Within ML-r²SCAN, Sr7Nb3SnB7O27 [C2/c] is found to have a modulus of rigidity (G) of 53 GPa.
Within ML-HSE06, the strontium monouranate(101) surface [#88] (from the bulk band edges) is found to have an IP of 6.4 eV.